According to ML-r2SCAN+rVV10, amorphous SiCaON (28.4 at.% Si, 12.8 at.% Ca, 37 at.% O and 21.7 at.% N) (remark: a learned potential made the glass) has a density of 2.81 g/cm³.
According to ML-r2SCAN+rVV10, amorphous Ge–As–Te–Se (13 at.% Ge, 17 at.% As, 49 at.% Te and 21 at.% Se) (remark: a learned potential made the glass) has a density of 5.08 g/cm³.